Machine-learning estimates, not calculations

## CaZnF4 (101)/RbNdSe2 (10-14)
estimated r²SCAN+rVV10 results
work of separation: 0.86 J/m²

## F-43m GaN(110) on F-43m SiGe(110)
estimated r²SCAN+rVV10 results
work of separation: 1.95 J/m²

## P63/mmc Co(0001) on Im-3m V(100)
estimated r²SCAN+rVV10 results
work of separation: 4.45 J/m²

## LaMg (100)/TmTl (110)
estimated r²SCAN+rVV10 results
work of separation: 1.73 J/m²